# Output of a DFT surrogate for materials that may not exist (not calculations)

| Crystal | Space group | Theory | Result |
|---|---|---|---|
| Hf2TaB6 | P6/mmm | ML-r2SCAN | ω_p 6.84 eV |
| GaSn2Ir3 | P4/mmm | ML-r2SCAN | ω_p 5.95 eV |
| Fe5Sr | F-43m | ML-r2SCAN | ω_p 3.38 eV |
| PtFe4 | Pm-3m | ML-r2SCAN | ω_p 6.16 eV |
| Ga4Au3Cu4 | Pmmm | ML-r2SCAN | ω_p 6.63 eV |
| AlTi2Ge4 | Cmcm | ML-r2SCAN | ω_p 2.77 eV |
| CaNb4TeAu2 | Cmcm | ML-r2SCAN | ω_p 2.99 eV |
| AgY2Si3 | P6/mmm | ML-r2SCAN | ω_p 3.40 eV |
| IrFe4Nb | F-43m | ML-r2SCAN | ω_p 2.92 eV |
| Zn5Ca2Ge | Cmcm | ML-r2SCAN | ω_p 3.66 eV |
| Ga2W | Fm-3m | an ML model of the bands' velocities (r2SCAN, with PBEsol's spin-orbit correction) | r2SCAN plasma frequency 4.24 eV |
| Au9Bi3Al4 | P1 | ML-r2SCAN | ω_p 4.12 eV |
| Sr2MnBe2Cu4Ni | P1 | ML-r2SCAN | ω_p 2.98 eV |
| Pd3Sn6La10Ca5 | Pbam | ML-r2SCAN | ω_p 1.15 eV |
| Rh3LaPbS2 | R3m | ML-r2SCAN | ω_p 1.66 eV |
| Mg2BaSb | P4/nmm | ML-r2SCAN | ω_p 2.72 eV |
| Cu2In2ZrSe3 | Pmm2 | ML-r2SCAN+rVV10 | ω_p 2.29 eV |
| Al2Au7Cu | I4/mmm | ML-r2SCAN | ω_p 7.16 eV |
| InAlMgO | P42/mcm | ML-r2SCAN, from the Fermi surface | mean plasma energy ħω_p 6.41 eV |
| Fe9Zr2Sc | R-3m | ML-r2SCAN | ω_p 3.05 eV |
| AlRhPa | Pnma | ML-r2SCAN, from the Fermi surface | mean plasma energy ħω_p 2.22 eV |
| AlMg15 | P-6m2 | ML-r2SCAN | ω_p 5.90 eV |
| ZnAu4Sr | C2/m | ML-r2SCAN | ω_p 5.06 eV |
| Ta3Sc2C5 | C2/m | ML-r2SCAN | ω_p 4.52 eV |
| Rh4ZrMg6Sr | F-43m | ML-r2SCAN | ω_p 2.77 eV |
| NbCu4CaSi2 | R-3m | ML-r2SCAN | ω_p 3.69 eV |
| Ga2Ba3Sb4 | C2/m | ML-r2SCAN+rVV10 | ω_p 1.11 eV |
| Ga5Mn2La | I4/mmm | ML-r2SCAN | ω_p 3.19 eV |
| Au13Ni2 | Cmcm | ML-r2SCAN | ω_p 5.26 eV |
| Pt2CoNb | Pmmn | ML-r2SCAN | ω_p 2.79 eV |
| Ba2GaAl | Cmcm | ML-r2SCAN | ω_p 2.10 eV |
| In6RuZnCa2 | C2/m | ML-r2SCAN | ω_p 3.27 eV |